# Surrogate-model predictions

Pt2 Ti1 Zr1 (P-1) was studied in ML-DFT-PBEsol, where its bulk elastic modulus equals 189 GPa.